Surrogate-model predictions.

- zircon-type ZrSiO$_4$ (100) covered by C49 ZrSi$_2$ (010): ML-r2SCAN+rVV10 with HSE06 band edges (remark: this method failed a lab check) electron barrier 1.48 eV
- tetragonal PrOI (001) covered by orthorhombic NbB (001): ML-r2SCAN+rVV10 with HSE06 band edges (remark: this method failed a lab check; 4f levels left out) electron barrier 0.65 eV
- monoclinic Ag$_2$SiS$_3$ (001) covered by orthorhombic PtSi (100): ML-r2SCAN+rVV10 with HSE06 band edges (remark: this method failed a lab check) electron barrier 1.25 eV
- I4/mcm CuAl2(211) on P-3m1 Ag2BaS2(0001): ML-r2SCAN+rVV10 with HSE06 band edges (remark: this method failed a lab check) electron barrier 0.33 eV
- tetragonal BaCu$_2$O$_2$ (001) covered by tetragonal Pt$_2$Si (112): ML-r2SCAN+rVV10 with HSE06 band edges (remark: this method failed a lab check) electron barrier 1.64 eV
- cubic ZnSe (110) covered by tetragonal TiAl (101): ML-r2SCAN+rVV10 with HSE06 band edges (remark: this method failed a lab check) electron barrier 0.33 eV
- TiO$_2$ (110) (P4$_2$/mnm) covered by trigonal ZrTe$_2$ (0001): ML-r2SCAN+rVV10 with HSE06 band edges (remark: this method failed a lab check) electron barrier 0.70 eV
- P63/mmc Pt2B(0001) on R-3m NiCl2(0001): ML-r2SCAN+rVV10 with HSE06 band edges (remark: this method failed a lab check) electron barrier 1.36 eV